Machine-learning estimates, not calculations

crystal & theory & remark & result \\
\hline
Im-3m Na(110) on Ima2 Ba2In2O5(100) & ML-predicted r2SCAN+rVV10 & this method failed a lab check: work of separation & ideal work of separation (W$_{sep}$) 2.18 J m-2 \\
Pm$\bar{3}$m TbHg(111) on a Fm$\bar{3}$m Co$_{2}$FeAl(111) substrate & ML-predicted r2SCAN+rVV10 & - & ideal work of separation (W$_{sep}$) 3.43 J m-2 \\
K(110) on top of S-terminated Ti$_{2}$SC(0001) & ML-predicted r2SCAN+rVV10 & this method has passed no lab check, and failed one on pairs that react & separation work 1.47 J m-2 \\
I4/mcm Ta$_{2}$Ni(101) on a Pmc2$_{1}$ AlGaN$_{2}$(010) [wurtzite (10-10)] substrate & ML-predicted r2SCAN+rVV10 & this method failed a lab check: work of separation & ideal work of separation (W$_{sep}$) 3.15 J m-2 \\